Rough figures, taken from calculations and perturbed at random

We ran approximate HSE06 on F on O's site next to Sc on Zr's site in monoclinic ZrO2 and found that its thermodynamic +1/0 level above the valence band is 0.09 eV.
We ran approximate HSE06 on a Sc_Hf substitution beside S substituting for O in monoclinic HfO2 (remark: a level of S_O–Sc_Hf may be missing) and found that its ε(+1/-1) − E_V is 2.66 eV.
We ran approximate HSE06 on Sc substituting for Hf adjacent to a single Ta atom replacing Hf in HfZrO4 (Pc) (an ordered alloy) and found that its thermodynamic charge transition level (0/-1) from the valence band is 4.95 eV.